# Learned estimates of DFT results for possibly hypothetical materials (not calculations)

titanium containing dissolved magnesium at 600 kelvin
functional: ML-DFT (r2SCAN)
grain-boundary segregation free energy ΔG_seg: -0.17 eV

rhodium containing dissolved lead at 850 kelvin
functional: ML-DFT (r2SCAN)
grain-boundary segregation free energy ΔG_seg: -0.86 eV

N in Ti at 650 K
functional: ML-DFT (r2SCAN)
grain-boundary segregation free energy ΔG_seg: -0.06 eV

titanium containing dissolved manganese at 750 kelvin
functional: ML-DFT (r2SCAN)
grain-boundary segregation free energy ΔG_seg: -0.17 eV

gold containing dissolved indium at 700 kelvin
functional: ML-DFT (r2SCAN)
grain-boundary segregation free energy ΔG_seg: -0.24 eV

Pt in W at 850 K
functional: ML-DFT (r2SCAN)
grain-boundary segregation free energy ΔG_seg: -1.71 eV

aluminum containing dissolved mercury at 700 kelvin
functional: ML-DFT (r2SCAN)
grain-boundary segregation free energy ΔG_seg: -0.42 eV

Cd in Cu at 650 K
functional: ML-DFT (r2SCAN)
grain-boundary segregation free energy ΔG_seg: -0.50 eV